Estimates, from a fitted model

Columns: ML-estimated bulk modulus [GPa]; ML-estimated formation enthalpy [eV/atom]
TbNi2Bi2: 82, -0.45
Ba2Nb15O32: 149, -2.86
Si$_4$N$_{0.0795}$P$_{2.5705}$: 65, -0.19
Au-Co compound Au$_{0.7}$Co$_{0.3}$ (space group Fm-3m): 167, 0.09
Sr$_3$V$_3$ClO$_{10}$: 63, -2.90
SrLi$_6$RuAu$_2$O$_9$: 94, -1.67
potassium tin phosphide KSn$_2$P$_3$: 34.7, -0.31
CsMgF3: 44.4, -3.56
Mn2Au2O7: 94, -1.01
In0.8148Bi0.0252S: 45.1, -0.66
Ca$_{1.01}$Sn$_{0.9999}$Ge$_{0.0101}$Fe$_{0.01}$Ti$_{0.98}$O$_5$ (space group C2/c): 128, -2.84
lithium chromium manganese oxide LiCr$_{0.31}$Mn$_{1.69}$O$_4$ (space group Fd-3m): 124, -2.11
Sr$_4$NaAl$_2$B$_8$Cl$_3$O$_{18}$: 73, -2.96
barium iridium fluoride Ba$_{0.9}$Ir$_{0.1}$F$_2$: 58, -3.86
cobalt tin tungsten oxide Co$_3$SnWO$_7$: 118, -1.64
palladium nickel oxide PdNiO$_2$: 179, -0.98
Nb-Re compound Nb$_{0.6}$Re$_{0.4}$: 247, -0.24
Ca-Sc-Sn-Ir compound Ca$_3$Sc$_2$Sn$_{13}$Ir$_{10}$: 129, -0.57
barium copper titanium oxide BaCu$_3$Ti$_4$O$_{12}$: 177, -2.61
Pt3Bi2O2: 116, -0.58
copper silicide Cu$_6$Si$_5$: 123, -0.05
indium osmium phosphide InOs$_4$P$_{12}$ (space group Im-3): 184, -0.49
titanium telluride Ti$_2$Te: 83, -0.62
Na$_3$Cu$_3$W$_2$N$_6$F$_6$ (space group R-3): 42.6, -1.21